Learned estimates of DFT results for known or invented materials.

Crystal & Symmetry & Method & Result \\
\hline
Ir$_{4}$MgZr$_{3}$ & R$\bar{3}$m, rhombohedral & ML-DFT (r2SCAN) & ρ$_{0λ}$ along the best axis 11 ×10⁻¹⁶ Ω m² \\
H$_{2}$Li$_{3}$O$_{5}$Pd$_{5}$ & I$\bar{4}$m2, tetragonal & ML-DFT (r2SCAN) & pressure coefficient of the band gap dE_g/dP 7 meV/GPa \\
BaBiCoCrO$_{5}$ & P4/nmm, tetragonal & ML-r2SCAN+U & energy of the lowest non-ferromagnetic order relative to the ferromagnetic state -67 meV per magnetic atom \\
C$_{30}$Ni$_{2}$O$_{8}$Pu$_{4}$Si$_{34}$ & P$\bar{1}$, triclinic & ML-r2SCAN+rVV10 & total magnetic moment per atom 0.00 μB/atom \\